Surrogate-model predictions

cubic CoSi(100)/orthorhombic Ba₂PdF₆(100) junction by surrogate r2SCAN+rVV10 (remark: this method failed a lab check: work of separation) → work per unit area to separate the interface into two free surfaces 1.13 J/m²